At the ML-r²SCAN level, Ca₂Zn₄GeAl₃ (P4̄m2) shows a C44 of 31.3 GPa.

According to ML-r²SCAN, Pb₃CdY₂ (Cmmm) has a magnetic moment per atom of 0.000 μB per atom.

At the ML-r²SCAN+rVV10 shifted to the HSE06 gap level, C₁₃H₁₇FO₃S (P2₁) shows a V-number of 34.5.

According to ML-r²SCAN, HfFPd (P4/mmm) has a reflectance trough wavelength of 521 nm.

At the ML-r²SCAN level, Al₃Ga₄AgCa₂ (P4̄m2) shows an interband imaginary permittivity ε″ at 5 eV of 5.19.

At the ML-r²SCAN level, GaBe₂AsSe₂ (Imm2) shows a magnetic moment per atom of 0.000 μB per atom.

At the ML-r²SCAN level, Sc4VNi14Sn3Pt6 (P4/mmm) shows a DOS at the Fermi level (SOC included) of 0.442 per eV per atom.

According to ML-r²SCAN, CdBiAs₄Pd₁₀ (P4mm) has a mass density of 10.2 g/cm^3.

According to ML-r²SCAN, Ir₄BeSrO₁₀ (P4/mbm) has a spin polarization ratio at the Fermi energy (absolute value) of 6.1 %.

At the ML-r²SCAN level, Mg₁₇In₂ (R3̄m) shows a colour parameter L* of 95.6.

According to ML-r²SCAN, TaTi₂HfN₄ (P2/m) has a R at λ = 550 nm of 86.6 %.

At the ML-r²SCAN+U shifted to the HSE06 gap level, MgCrTiI₃O₁₂ (R3c) shows a real refractive index (589 nm) of 2.12.

According to ML-r²SCAN, a neutral Au vacancy in InAuSn2 (Cmcm) has a total magnetic moment change ΔM upon vacancy formation of 0.003 μB.

According to ML-r²SCAN, HfSc₂Si₂ (P4/mbm) has a Ranganathan–Ostoja-Starzewski anisotropy index of 0.267.

According to ML-r²SCAN, Bi₃AuZr₅ (P6₃/mcm) has a colour parameter L* of 75.6.

At the ML-r²SCAN level, Au₃CuP (Cmcm) shows a position of the lowest plasmon resonance of 13.0 eV.

At the ML-r²SCAN+rVV10 shifted to the HSE06 gap level, C₈H₁₄N₄O₄ (P1̄) shows a threshold energy for direct absorption of 10 per micrometer of 4.75 eV.

According to ML-r²SCAN, Mn₄ZnCu₃O₁₂ (Im3̄) has a magnon bandwidth of 92 meV.

According to ML-r²SCAN, Zn3Mg2Ni7 (R-3m) has an ε1 at 633 nm of -9.5.

At the ML-r²SCAN level, Ca3CoSn4N5 (Pm) shows a C12 of 43 GPa.

According to ML-r²SCAN, NbMgPt₂Y (I4̄m2) has a product of resistivity and electron mean free path along the most favourable axis of 13.2 ×10⁻¹⁶ Ω m².

According to ML-r²SCAN, Al₄Cu₃PtLa₂ (P4̄m2) has a modulus of hydrostatic compression of 94 GPa.

According to ML-r²SCAN+rVV10, La₄GeTe₃ (Pm3̄m) has an E_coh per atom of 5.25 eV per atom.

According to ML-r²SCAN, Fe₈Pd (I4/mmm) has a smallest principal plasma frequency of 5.76 eV.

According to ML-r²SCAN, Al₄Rh₅Ta (P4/mmm) has a plasmonic quality factor −ε1/ε2 at 633 nm of 0.06.

According to ML-r²SCAN, Sn2IrO6 (P21/c) has an estimated direct band gap of 0.26 eV.

According to ML-r²SCAN, Bi₂Sn₄Zr₅SrO₂₁ (P2₁) has an estimated Eg^dir (with SOC) of 2.37 eV.

At the ML-r²SCAN level, Mg₄Au₂Ca₃ (C2/m) shows a Fermi velocity vF (rms) of 5.63 ×10⁵ m/s.

According to ML-r²SCAN+rVV10 shifted to the HSE06 gap, AgRbCsI₃ (C2) has a threshold energy for direct absorption of 10 per micrometer of 4.58 eV.

At the ML-r²SCAN+U level, FeScPaO5 (P-1) shows a FM stabilisation energy against the most favourable competing order of -3 meV per magnetic atom.

At the ML-r²SCAN level, Zn₆La₅Ca₄Si₃Ge₄ (P4mm) shows a mass density of 5.20 g/cm^3.

At the ML-r²SCAN level, Ca5Ag2 (C2/c) shows a highest plasma frequency ωp in any direction of 3.31 eV.